Machine-learning estimates, not calculations

Mg migration by the interstitial mechanism in Si (space group Fd-3m) (diamond-cubic, charge 0) was studied in ML-r2SCAN meta-GGA, where its migration barrier equals 1.29 eV.
Within ML-HSE06 hybrid DFT, Y on Hf's site next to interstitial Cr in HfZrO4 (space group Pc) (an ordered alloy) is found to have a pair binding energy for Y_{Hf}′ + Cr_{i}^{•} ⇌ (Y_{Hf}–Cr_{i})^{×} (isolated defects minus complex) of 0.35 eV.
Co hopping between interstitial positions in 4H-silicon carbide (+1 charge state) was studied in ML-estimated r2SCAN meta-GGA, where its migration barrier equals 2.19 eV.
Within surrogate HSE06 hybrid DFT, the Sr-Hf pair (SrAl–HfAl) in corundum (aluminum oxide) is found to have a pair binding energy for Fermi energy at the valence band edge (isolated defects minus complex) of -0.14 eV.
Within ML-predicted HSE06 hybrid DFT, a Cu atom occupying a B lattice site adjacent to a Zr atom occupying a B lattice site in BN (space group F4̄3m) is found to have a pair binding energy for Cu_{B}′′ + Zr_{B}^{•} ⇌ (Cu_{B}–Zr_{B})′ (isolated defects minus complex) of 1.76 eV.
Within estimated HSE06 hybrid DFT, O on N's site next to interstitial Ni in Si2N2O (space group Cmc21) is found to have a pair binding energy for Fermi energy at mid-gap (isolated defects minus complex) of 0.59 eV.
Within estimated HSE06 hybrid DFT, Mo on Hf's site next to interstitial H in HfO2 (space group Pca21) (remark: shallow levels aren't counted) is found to have a (3+/2+) defect level above the top of the valence band of 2.63 eV.
Hf on Zr's site next to interstitial Ni in monoclinic ZrO2 (space group P21/c) was studied in ML-predicted HSE06 hybrid DFT, where its pair binding energy for Fermi energy at the conduction band edge (isolated defects minus complex) equals 0.14 eV.
The K-Ag pair (K_{i}–Ag_{Si}) in alpha-quartz silicon dioxide was studied in ML-estimated HSE06 hybrid DFT (remark: shallow levels aren't counted), where its (-/2-) defect level above the top of the valence band equals 4.02 eV.
Within estimated HSE06 hybrid DFT, the Zr-Y pair (ZrGe–YGe) in tetragonal germania is found to have a pair binding energy for Y_{Ge}^{•} + Zr_{Ge}^{×} ⇌ (Y_{Ge}–Zr_{Ge})^{•} (isolated defects minus complex) of 0.27 eV.
Within ML-estimated HSE06 hybrid DFT, the vacancy-Sn pair (VSi–SnSi) in β-silicon nitride (space group P63/m) is found to have a pair binding energy for Sn_{Si}^{×} + V_{Si}^{×} + h⁺ ⇌ (Sn_{Si}–V_{Si})^{•} (isolated defects minus complex) of 1.29 eV.
Within ML-estimated HSE06 hybrid DFT, N hopping between interstitial positions in cuprite copper(I) oxide (+3 charge state) is found to have a migration barrier of 1.08 eV.
The H-Cr pair (H_{i}–Cr_{i}) in cubic C (carbon) (space group Fd-3m) was studied in surrogate HSE06 hybrid DFT (remark: shallow levels aren't counted), where its (+/0) defect level above the top of the valence band equals 3.45 eV.
Within ML-predicted HSE06 hybrid DFT, the Y-Ag pair (YZn–AgIn) in monoclinic InGaZnO4 (IGZO) (space group P2/m) (ordered alloy) (remark: shallow levels aren't counted) is found to have a (2+/+) defect level above the top of the valence band of 0.04 eV.
The Hf-Al pair (HfGa–AlGa) in GaN (gallium(III) nitride) was studied in ML-estimated HSE06 hybrid DFT, where its pair binding energy for Al_{Ga}^{×} + Hf_{Ga}^{•} ⇌ (Al_{Ga}–Hf_{Ga})^{•} (isolated defects minus complex) equals 0.02 eV.